Estimates for ideal, clean interfaces

Q: What does ML-estimated r2SCAN+rVV10 give for Pm-3m YMg(100) on Pm-3m ScAl3(100)?
A: The interfacial work of separation is 2.47 J/m2.

Q: What does ML-estimated r2SCAN+rVV10 give for hexagonal BeO (101̄0) covered by L10 MnPt (001) (remark: this method failed a lab check: work of separation)?
A: The interfacial work of separation is 1.36 J/m2.